{"compound": "C16H9NO6", "space_group": "Pc", "method": "ML-r²SCAN", "r2SCAN gap without the coupling [eV]": 1.98}
{"compound": "Bi₅Al₃Br₁₂", "space_group": "P1̄, No. 2", "method": "ML-r²SCAN", "r2SCAN gap without the coupling [eV]": 1.60}
{"compound": "Rb2LiBiAt6", "space_group": "P21/c", "method": "ML-r²SCAN", "r2SCAN gap without the coupling [eV]": 2.32}
{"compound": "ZnY₂O₄", "space_group": "Pnma, No. 62", "method": "ML-r²SCAN", "r2SCAN gap without the coupling [eV]": 3.66}
{"compound": "Rb2SeBr6", "space_group": "I4/m", "method": "ML-r²SCAN", "r2SCAN gap without the coupling [eV]": 1.95}
{"compound": "C₁₈H₁₃PO₄", "space_group": "P1̄, No. 2", "method": "ML-r²SCAN", "r2SCAN gap without the coupling [eV]": 3.35}
{"compound": "Sc9Ta3Bi2S3O21", "space_group": "P-1", "method": "ML-r²SCAN", "r2SCAN gap without the coupling [eV]": 2.38}
{"compound": "Sc2Te2Se", "space_group": "R3m", "method": "ML-r²SCAN", "r2SCAN gap without the coupling [eV]": 0.50}
{"compound": "Fr₂KLuCl₆", "space_group": "Fm3̄m, No. 225", "method": "ML-r²SCAN", "r2SCAN gap without the coupling [eV]": 5.86}
{"compound": "K₅NpTcO₈", "space_group": "P4̄m2, No. 115", "method": "ML-r²SCAN", "r2SCAN gap without the coupling [eV]": 0.53}
{"compound": "Bi2HgF8", "space_group": "C2/m", "method": "ML-r²SCAN", "r2SCAN gap without the coupling [eV]": 3.67}
{"compound": "CsGa(BH4)2", "space_group": "R-3m", "method": "ML-r²SCAN", "r2SCAN gap without the coupling [eV]": 5.07}
{"compound": "K5CaBi3", "space_group": "P21/c", "method": "ML-r²SCAN", "r2SCAN gap without the coupling [eV]": 0.63}
{"compound": "KMg3Cu(AsO4)3", "space_group": "C2/c", "method": "ML-r²SCAN", "r2SCAN gap without the coupling [eV]": 1.77}
{"compound": "TlPSeMg₂", "space_group": "Immm, No. 71", "method": "ML-r²SCAN", "r2SCAN gap without the coupling [eV]": 1.53}
{"compound": "ordered ZrBr₀.₅Cl₂.₅", "space_group": "C2/c, No. 15", "method": "ML-r²SCAN", "r2SCAN gap without the coupling [eV]": 0.75}
{"compound": "LiMgCl₃", "space_group": "P6₃/mmc, No. 194", "method": "ML-r²SCAN", "r2SCAN gap without the coupling [eV]": 6.34}
{"compound": "K2BeSnBr6", "space_group": "P1", "method": "ML-r²SCAN", "r2SCAN gap without the coupling [eV]": 3.40}
{"compound": "H17C7INO2", "space_group": "P-1", "method": "ML-r²SCAN", "r2SCAN gap without the coupling [eV]": 4.46}
{"compound": "KRb₂Br₃", "space_group": "I4/mmm, No. 139", "method": "ML-r²SCAN", "r2SCAN gap without the coupling [eV]": 4.98}
{"compound": "Y₄Lu₂Sc₄Al₈O₂₇", "space_group": "P1̄, No. 2", "method": "ML-r²SCAN", "r2SCAN gap without the coupling [eV]": 5.17}
{"compound": "Na₃Y₃TiS₈", "space_group": "R3̄m, No. 166", "method": "ML-r²SCAN", "r2SCAN gap without the coupling [eV]": 1.56}
{"compound": "Sb₂Te₂O", "space_group": "R3̄m, No. 166", "method": "ML-r²SCAN", "r2SCAN gap without the coupling [eV]": 0.33}
{"compound": "C₂₀H₂₀CuF₆O₄As", "space_group": "I4̄, No. 82", "method": "ML-r²SCAN", "r2SCAN gap without the coupling [eV]": 3.11}
{"compound": "NaLi2Ca2Ge3HO11", "space_group": "Cmcm", "method": "ML-r²SCAN", "r2SCAN gap without the coupling [eV]": 4.11}
{"compound": "Ho₃PON₄", "space_group": "I4/mcm, No. 140", "method": "ML-r²SCAN", "remark": "4f levels left out", "r2SCAN gap without the coupling [eV]": 2.16}
{"compound": "Ba2Ga3Ni3S6Cl7", "space_group": "I-42d", "method": "ML-r²SCAN", "r2SCAN gap without the coupling [eV]": 1.48}
{"compound": "LaBiO₂Te", "space_group": "I4mm, No. 107", "method": "ML-r²SCAN", "r2SCAN gap without the coupling [eV]": 1.10}
{"compound": "UNI₃", "space_group": "P1̄, No. 2", "method": "ML-r²SCAN", "r2SCAN gap without the coupling [eV]": 0.96}
{"compound": "Si10H11NO2", "space_group": "P2/c", "method": "ML-r²SCAN", "r2SCAN gap without the coupling [eV]": 2.66}
{"compound": "ZnCuTaO₄F", "space_group": "C2/c, No. 15", "method": "ML-r²SCAN", "r2SCAN gap without the coupling [eV]": 1.71}
{"compound": "Ba₂TeBr₂", "space_group": "P3̄m1, No. 164", "method": "ML-r²SCAN", "r2SCAN gap without the coupling [eV]": 3.17}